# ML estimates for known or invented materials

ML-r²SCAN run on Hg2AgF8 [C2], at 300 K finished: isotopically pure lattice thermal conductivity = 1.01 W/(m K)
ML-r²SCAN run on Al2PBr3 [No. 122], (110) surface finished: surface energy = 0.30 J/m2
ML-r²SCAN with HSE06 band edges run on Li2MgF4 [No. 119], missing F atom (VF) (remark: further charges may be stable) finished: transition level above valence band (0/-1) = 8.38 eV
ML-r²SCAN run on Be2Lu3BO8 [No. 146], (20-25) surface finished: surface energy = 1.31 J/m2
ML-r²SCAN+rVV10 run on bilayer Mg(OH)2 (remark: this method failed a lab check) finished: work of separation = 0.553 J/m²
ML-r²SCAN+rVV10 run on amorphous silicon-carbon-oxygen-hydrogen (15 at.% Si, 55 at.% C, 12 at.% O and 18 at.% H, density 2.305 g/cm³) (remark: a learned potential made the glass) finished: formation energy = -0.22 eV/atom
ML-r²SCAN and r²SCAN+rVV10 run on Li2Sc2Sb7RuO16 [P21/m] finished: static dielectric constant = 14.6
ML-r²SCAN run on Ge(111) covered by Hf2Au finished: interface energy = 0.29 J/m²